Machine-learning estimates, not calculations

We ran estimated r2SCAN+rVV10 on a fcc Ac(111)/orthorhombic Rb2S3(100) junction (remark: this method failed a lab check: work of separation) and found that its work of separation is 2.52 J/m².
We ran estimated r2SCAN+rVV10 on a hexagonal Pt2Ge(11-21)/tetragonal NbP(101) junction and found that its work of separation is 3.17 J/m².
When Fd-3m LaRu2(110) on Fm-3m Co2MnGa(110) is calculated with estimated r2SCAN+rVV10, the work of separation is 3.92 J/m².
We ran estimated r2SCAN+rVV10 on a CsCl-type SmRh(110)/trigonal GeO2(01-11) junction (remark: this method failed a lab check: work of separation) and found that its work of separation is 3.09 J/m².
We ran estimated r2SCAN+rVV10 on an AuCu3-type TmIn3(110)/orthorhombic SrSnO3(001) junction (remark: this method failed a lab check: work of separation) and found that its work of separation is 2.19 J/m².
We ran estimated r2SCAN+rVV10 on a rhombohedral SrNiF6(10-10)/tetragonal CaMoO4(112) junction and found that its work of separation is 0.69 J/m².
When P43212 Y2Ge2O7(100) on Fd-3m Ge(111) is calculated with estimated r2SCAN+rVV10, the work of separation is 1.29 J/m².
We ran estimated r2SCAN+rVV10 on a C15 YNi2(100)/tetragonal TaP(001) junction and found that its work of separation is 3.96 J/m².
We ran estimated r2SCAN+rVV10 on a tetragonal HfO2(101)/rhombohedral Bi2Se3(0001) junction and found that its work of separation is 0.29 J/m².
We ran estimated r2SCAN+rVV10 on a cubic LuMg(111)/NaTl-type LiGa(111) junction and found that its work of separation is 1.68 J/m².
When an orthorhombic Ru2Si(010)/hexagonal Ti2GaC(0001) junction is calculated with estimated r2SCAN+rVV10, the work of separation is 5.44 J/m².
We ran estimated r2SCAN+rVV10 on a B27-TiB(101)/cubic Nb3Ge(111) junction and found that its work of separation is 4.85 J/m².
When P-62m Pt2Ge(10-10) on P4/nmm TaMoN(001) is calculated with estimated r2SCAN+rVV10, the work of separation is 2.08 J/m².
When R-3m Ti5Al2C3(0001) on P42/mnm RuO2(101) is calculated with estimated r2SCAN+rVV10, the work of separation is 5.6 J/m².
We ran estimated r2SCAN+rVV10 on a rutile IrO2(100)/trigonal BaMg2P2(0001) junction (remark: this method failed a lab check: work of separation) and found that its work of separation is 1.7 J/m².
When an orthorhombic NiGe(001)/B2 TiRe(110) junction is calculated with estimated r2SCAN+rVV10, the work of separation is 3.95 J/m².
When an orthorhombic Co2Si(001)/cubic LaSe(100) junction is calculated with estimated r2SCAN+rVV10, the work of separation is 2.26 J/m².
When an orthorhombic SrNbO3(010)/cubic Mg3NF3(100) junction is calculated with estimated r2SCAN+rVV10 (remark: this method failed a lab check: work of separation), the work of separation is 2.91 J/m².
When a rhombohedral RbHoO2(10-11)/cubic AlAs(110) junction is calculated with estimated r2SCAN+rVV10, the work of separation is 0.95 J/m².
When a hexagonal Sr(0001)/hexagonal ScB2(11-20) junction is calculated with estimated r2SCAN+rVV10, the work of separation is 1.96 J/m².
We ran estimated r2SCAN+rVV10 on a C15 ScNi2(100)/orthorhombic TiSi(210) junction and found that its work of separation is 3.44 J/m².
We ran estimated r2SCAN+rVV10 on a tetragonal TiAl(001)/cubic LuS(100) junction and found that its work of separation is 2.3 J/m².
We ran estimated r2SCAN+rVV10 on P4/mmm TiAl(001) on Im-3m W(111) and found that its work of separation is 4.91 J/m².
When Pa-3 PdAs2(100) on Cmcm CrB(010) is calculated with estimated r2SCAN+rVV10, the work of separation is 3.08 J/m².
We ran estimated r2SCAN+rVV10 on a bcc V(100)/pyrite-type CuS2(110) junction and found that its work of separation is 5.29 J/m².
We ran estimated r2SCAN+rVV10 on an α-Ti3SiC2(0001)/trigonal BaSb2O6(10-11) junction (remark: this method failed a lab check: work of separation) and found that its work of separation is 4.61 J/m².
When a tetragonal Mo5Ge3(110)/chalcopyrite CuAlTe2(110) junction is calculated with estimated r2SCAN+rVV10 (remark: this method failed a lab check: work of separation), the work of separation is 1.7 J/m².
When a rhombohedral Ni3C(01-12)/tetragonal InBi(102) junction is calculated with estimated r2SCAN+rVV10, the work of separation is 2.37 J/m².
When an α-Pa(110)/orthorhombic SrSn(001) junction is calculated with estimated r2SCAN+rVV10, the work of separation is 1.78 J/m².
We ran estimated r2SCAN+rVV10 on P-3m1 Sc2C(0001) on Pnna SnWO4(010) (remark: this method failed a lab check: work of separation) and found that its work of separation is 2.39 J/m².
We ran estimated r2SCAN+rVV10 on a cubic Ba3SnO(110)/C15 ZrW2(110) junction and found that its work of separation is 1.82 J/m².
When Mg(0001)/Ta2O5(111) (B-type pentoxide type) is calculated with estimated r2SCAN+rVV10 (remark: this method failed a lab check: a work of adhesion's change between two substrates), the work of separation is 1.08 J/m².